Q: What does ML-r2SCAN with HSE06 band edges give for chlorine on the oxygen site in BaAl₄O₇ (space group Pnma) (Δμ at the growth limit of lowest defect ΔHf) (remark: further charges may be stable)?
A: The midgap formation energy is 0.3 eV.